Estimates, from a fitted model

# ML-estimated bulk modulus [GPa]; ML-estimated enthalpy of formation ΔH_f [eV/atom]; ML-estimated room-temperature thermal conductivity [W/(m K)]; ML-estimated melting point [kelvin]
I13S2 = 8.9 0.07 0.80 371
Sc5Ni3 = 86 -0.43 3.99 1263
Ta2S13Se4 = 16.1 -0.42 1.88 706
NaInCo4O8 = 162 -1.51 5.6 1754
NiMgPt2O6 = 201 -1.30 8.9 1719
In2SrDy2O7 = 155 -2.96 2.12 2167
Ba2Y0.9Ga0.1Cu4O8 = 110 -1.93 3.20 1560
HfH4 = 102 -0.32 14.7 1181
AlSbSe2 = 42.7 -0.67 8.3 1063
RhOs4 = 367 -0.02 81 2854
Pb3Mg = 37.6 -0.08 25.0 630
AgAl(SiO3)2 = 126 -2.78 2.81 1429
MoMnSc = 141 -0.10 19.7 1713
CaZn(CO3)2 = 98 -2.10 3.11 1248
Fe2MgSr2Se2O2 = 68 -1.91 2.51 1655
Bi0.25I0.75O4Y = 108 -2.03 1.58 1470
Ti3As (space group Pm-3n) = 128 -0.70 7.5 1912
Si3Sb4 = 41.5 0.06 5.9 816
Fe1.79Mg0.21SiO4 = 146 -2.30 2.95 1591
hexagonal VCo2 (space group P63/mmc) = 213 -0.14 14.9 1521
BaFeO2.25Te0.25 = 90 -2.21 1.88 1735
SnTe0.4S0.6 = 36.0 -0.42 0.69 959
RuH = 261 0.05 56 1428
AgRe3 = 274 0.17 44.6 2313